Estimated by a model fitted to DFT

ordered Hf₀.₅Zr₀.₅O₂ (Pc, no. 7), F–C defect pair (F_O–C_Zr), long-range-ordered alloy by ML-HSE06 → association energy for Fermi level at the host's own trapped hole's level (energy released on pairing) 0.05 eV
GaInO₄Zn (P2/m, no. 10), Nb–Hf defect pair (Nb_Zn–Hf_Ga), long-range-ordered alloy by ML-estimated HSE06 → association energy for (Hf_Ga-Nb_Zn)••• formed from Hf_Ga• + Nb_Zn•• (energy released on pairing) -0.42 eV
HfO₄Si (I4₁/amd, no. 141), vacancy–Nb defect pair (V_O–Nb_Si) by ML-HSE06 → association energy for (Nb_Si-V_O)′′ formed from Nb_Si′ + V_O′ (energy released on pairing) 2.25 eV
wurtzite GaN, Mg–Lu defect pair (Mg_Ga–Lu_Ga) by ML-HSE06 → association energy for (Lu_Ga-Mg_Ga)′ formed from Lu_Ga× + Mg_Ga′ (energy released on pairing) 0.01 eV
monoclinic HfO2 (P21/c), Re on Hf's site next to a vacancy of Hf by ML-predicted HSE06 → association energy for (Re_Hf-V_Hf)′′′′ formed from Re_Hf× + V_Hf′′′′ (energy released on pairing) 0.3 eV
4H-SiC (P63mc), Cu on Si's site next to interstitial C by surrogate HSE06 → association energy for (Cu_Si-Cᵢ)•• formed from Cu_Si× + Cᵢ•• (energy released on pairing) 2.41 eV
zinc-blende GaSb, Li–Ca defect pair (Li_Ga–Ca_Ga) by ML-HSE06 → association energy for (Ca_Ga-Li_Ga)′ formed from Ca_Ga′ + Li_Ga′′ + 2 h⁺ (energy released on pairing) 0.06 eV
zincite (OZn), Ni–In defect pair (Niᵢ–In_Zn) by ML-HSE06 → association energy for EF at the CBM (energy released on pairing) 0.03 eV
corundum (Al₂O₃), Sn–Cl defect pair (Sn_Al–Cl_O) by ML-estimated HSE06 → association energy for EF at the CBM (energy released on pairing) 1.06 eV
2H-AlN, Mn–Ga defect pair (Mn_Al–Ga_Al) by ML-HSE06 → association energy for (Ga_Al-Mn_Al)′ formed from Ga_Al× + Mn_Al′ (energy released on pairing) -0.04 eV
bixbyite In₂O₃ (Ia-3, no. 206), Cu–As defect pair (Cuᵢ–As_O) by estimated HSE06 → association energy for EF at midgap (energy released on pairing) -0.38 eV
diamond cubic Si (Fd-3m, no. 227), Fe–I defect pair (Feᵢ–I_Si) by ML-estimated HSE06 → association energy for neutral defects (energy released on pairing) 0.64 eV
alpha-quartz SiO2 (P3221), interstitial H next to interstitial Li by ML-estimated HSE06 → association energy for (Hᵢ-Liᵢ)•• formed from Hᵢ• + Liᵢ• (energy released on pairing) -1.15 eV
zinc-blende SZn, vacancy–Be defect pair (V_S–Be_Zn) by ML-HSE06 → association energy for (Be_Zn-V_S)′ formed from Be_Zn× + V_S′ (energy released on pairing) 0.16 eV
hexagonal La₂O₃, N–B defect pair (N_O–B_La) by ML-predicted HSE06 → association energy for EF at midgap (energy released on pairing) 0.52 eV
2H-MoS2 (P63/mmc), Mn on Mo's site next to N on S's site by ML-HSE06 → association energy for (Mn_Mo-N_S)′ formed from Mn_Mo× + N_S′ (energy released on pairing) 0.11 eV
rutile GeO₂ (P4₂/mnm, no. 136), S–As defect pair (S_O–As_Ge) by surrogate HSE06 → association energy for neutral defects (energy released on pairing) 0.2 eV
anatase TiO2 (I41/amd), Ag on Ti's site next to interstitial Li by estimated HSE06 → association energy for (Ag_Ti-Liᵢ)• formed from Ag_Ti× + Liᵢ• (energy released on pairing) 0.3 eV
monoclinic ZrO2 (P21/c), interstitial Li next to interstitial vanadium (V, which isn't a vacancy) by estimated HSE06 → association energy for (Liᵢ-vanadiumᵢ)•• formed from Liᵢ• + vanadiumᵢ• (energy released on pairing) 0.02 eV
zircon-type O₄SiZr, Sc–Hf defect pair (Sc_Si–Hf_Zr) by estimated HSE06 → association energy for neutral defects (energy released on pairing) 0.16 eV
cubic O₃Sc₂, F–Be defect pair (F_O–Be_Sc) by estimated HSE06 → association energy for (Be_Sc-F_O)•• formed from Be_Sc• + F_O• (energy released on pairing) 0.36 eV
cubic BN, Na–As defect pair (Naᵢ–As_B) by surrogate HSE06 → association energy for (As_B-Naᵢ)••• formed from As_B•• + Naᵢ• (energy released on pairing) -1.45 eV
zinc-blende SeZn, Si–Cl defect pair (Si_Zn–Cl_Se) by ML-estimated HSE06 → association energy for EF at midgap (energy released on pairing) -1 eV
diamond-cubic Ge (Fd-3m, no. 227), O–Zn defect pair (Oᵢ–Zn_Ge) by surrogate HSE06 → association energy for (Zn_Ge-Oᵢ)′ formed from Zn_Ge′′ + Oᵢ× + h⁺ (energy released on pairing) 0.13 eV